compound  space group  case  functional  remark  result
LiCd2InSb4  Pc  In vacancy, in the growth that favours it most  ML-r²SCAN with HSE06 band edges  further charges may be stable  formation energy (E_F = E_g/2) 1.27 eV
Ga₂W₃Se₉  Cc, No. 9  substitutional Si on the Ga site (Si(Ga)), defect formation energy minimized over growth conditions  ML-r²SCAN+rVV10 with HSE06 band edges  further charges may be stable  formation energy (E_F = E_g/2) 0.88 eV
SiC  P6₃mc, No. 186  substitutional Ag on the Si site (Ag(Si))  an ML model of the study of a defect (r²SCAN, against HSE06's band edges)  further charges may be stable  defect formation energy E_f (E_F at midgap, most favorable chemical potentials) 6.33 eV
MgMo2O7  P21/c  interstitial Li  an ML model of the study of a defect (r²SCAN, against HSE06's band edges, with one trapped carrier's self-interaction removed)  further charges may be stable  defect formation energy E_f (E_F at midgap, most favorable chemical potentials) -0.01 eV
Ba₆AsSe₃S₂  C2/m, No. 12  Ba-on-S antisite (Ba(S))  an ML model of the study of a defect (r²SCAN+rVV10, against HSE06's band edges)  further charges may be stable  defect formation energy E_f (E_F at midgap, most favorable chemical potentials) 2.49 eV
HgBr2  Pnma  interstitial H  an ML model of the study of a defect (r²SCAN+rVV10, against HSE06's band edges)  further charges may be stable  defect formation energy E_f (E_F at midgap, most favorable chemical potentials) 1.17 eV
Li₅BO₄  Pbca, No. 61  O monovacancy (V(O)), defect formation energy minimized over growth conditions  ML-r²SCAN with HSE06 band edges  further charges may be stable  formation energy (E_F = E_g/2) 1.47 eV
stibiocolumbite (NbSbO₄)  -  substitutional Ti on the O site (Ti(O))  an ML model of the study of a defect (r²SCAN, against HSE06's band edges)  further charges may be stable  defect formation energy E_f (E_F at midgap, most favorable chemical potentials) 2.98 eV
ordered Ga₀.₅Al₀.₅Sb  R3m, No. 160  substitutional C on the Sb site (C(Sb)), defect formation energy minimized over growth conditions  ML-r²SCAN with HSE06 band edges  further charges may be stable  formation energy (E_F = E_g/2) 1.68 eV
Ba₃Sr₆Si₂SnO₁₅  I4/mmm, No. 139  interstitial H atom (Hᵢ)  an ML model of the study of a defect (r²SCAN, against HSE06's band edges)  further charges may be stable  defect formation energy E_f (E_F at midgap, most favorable chemical potentials) 0.80 eV
Ca5Cd4Hg6Se6S9  P-1  Hg on Ca's site, in the growth that favours it most  ML-r²SCAN with HSE06 band edges  further charges may be stable  formation energy (E_F = E_g/2) 0.19 eV
ZnSAsB  I2₁2₁2₁, No. 24  substitutional Mg on the As site (Mg(As)), defect formation energy minimized over growth conditions  ML-r²SCAN with HSE06 band edges  further charges may be stable  formation energy (E_F = E_g/2) 3.00 eV
LuNbO4  P2/c  Zr on Lu's site, in the growth that favours it most  ML-r²SCAN with HSE06 band edges  further charges may be stable  formation energy (E_F = E_g/2) -1.26 eV
KNb3O8  Cmcm  Ti on Nb's site, in the growth that favours it most  ML-r²SCAN with HSE06 band edges  further charges may be stable  formation energy (E_F = E_g/2) 0.44 eV
ullmannite-type BiIrSe  -  substitutional F on the Se site (F(Se)), defect formation energy minimized over growth conditions  ML-r²SCAN with HSE06 band edges  further charges may be stable  formation energy (E_F = E_g/2) 2.04 eV
CsVB₂O₆  Pmn2₁, No. 31  interstitial B (Bᵢ), defect formation energy minimized over growth conditions  ML-r²SCAN with HSE06 band edges  further charges may be stable  formation energy (E_F = E_g/2) 0.55 eV
Hf₂Pd₂AlSb  I4̄2d, No. 122  substitutional Bi on the Sb site (Bi(Sb)), defect formation energy minimized over growth conditions  ML-r²SCAN with HSE06 band edges  further charges may be stable  formation energy (E_F = E_g/2) 0.25 eV
Si3N4  P31c  V on Si's site  an ML model of the study of a defect (r²SCAN, against HSE06's band edges)  further charges may be stable  defect formation energy E_f (E_F at midgap, most favorable chemical potentials) 1.81 eV
GaTaO4  C2/c  interstitial O, in the growth that favours it most  ML-r²SCAN with HSE06 band edges  further charges may be stable  formation energy (E_F = E_g/2) 3.16 eV
Cs3GaSe3  C2/m  Ga on Cs's site, in the growth that favours it most  ML-r²SCAN with HSE06 band edges  further charges may be stable  formation energy (E_F = E_g/2) 1.49 eV
Ca2SiO4  I4/mmm  La on Ca's site, in the growth that favours it most  ML-r²SCAN with HSE06 band edges  further charges may be stable  formation energy (E_F = E_g/2) -0.02 eV
HgAl₂S₄  Fd3̄m, No. 227  substitutional Te on the S site (Te(S)), defect formation energy minimized over growth conditions  ML-r²SCAN+rVV10 with HSE06 band edges  further charges may be stable  formation energy (E_F = E_g/2) 1.37 eV
Al₂SnO₅  Cmcm, No. 63  interstitial C atom (Cᵢ)  an ML model of the study of a defect (r²SCAN, against HSE06's band edges)  further charges may be stable  defect formation energy E_f (E_F at midgap, most favorable chemical potentials) 2.96 eV
Mg3Ga2P4  C2/c  Ga on Mg's site, in the growth that favours it most  ML-r²SCAN with HSE06 band edges  further charges may be stable  formation energy (E_F = E_g/2) 0.95 eV